Estimated by a model fitted to DFT

Task: estimate the ML-predicted r²SCAN+rVV10 result for the K(110)–Al-terminated 211 MAX-structured V2AlC(0001) interface (remark: this method has passed no lab check, and failed one on pairs that react).
Answer: work of interfacial separation per unit area 0.84 J/m^2

Task: estimate the ML-predicted r²SCAN+rVV10 result for Y4C5(010) [Pbam]/HfH2(112) [I4/mmm].
Answer: interface separation energy 3.09 J/m^2

Task: estimate the ML-predicted r²SCAN+rVV10 result for I41/amd Sn(101) on P-6c2 BaTiSi3O9(0001) (remark: this method failed a lab check: work of separation).
Answer: interface separation energy 0.96 J/m^2

Task: estimate the ML-predicted r²SCAN+rVV10 result for CdZnTe2(100) [P-4m2] [zincblende (110)]/RbCl(100) [Fm-3m].
Answer: interface separation energy 0.2 J/m^2

Task: estimate the ML-predicted r²SCAN+rVV10 result for Pnma GaO2H(100) on I41/a BaMoO4(112).
Answer: interface separation energy 0.69 J/m^2

Q: What does ML-predicted r²SCAN+rVV10 give for I4/m Hf5Te4(110) on Pnma Mg2SiO4(100) (remark: this method failed a lab check: work of separation)?
A: The interface separation energy is 0.66 J/m^2.

Task: estimate the ML-predicted r²SCAN+rVV10 result for CoSi(100) [P2_13]/ZrNi3(10-10) [P6_3/mmc].
Answer: interface separation energy 4.08 J/m^2

Task: estimate the ML-predicted r²SCAN+rVV10 result for the Ru(0001)–C40-structured VSi2(11−21) interface (remark: this method has passed no lab check, and failed one on pairs that react).
Answer: work of interfacial separation per unit area 4.84 J/m^2